ML estimates for known or invented materials (not simulated directly)

Within ML-r2SCAN+rVV10, Fd-3m Ge(100) on P4/nmm SnO(001) (remark: this method failed a lab check) is found to have a W_sep of 0.69 J m-2.